Machine-learning estimates, not calculations

Calculations on diffusion of the I_C-V_C complex in 4H-SiC (1- charge state) with ML-estimated hybrid DFT (HSE06) yield a migration barrier of 4.58 eV.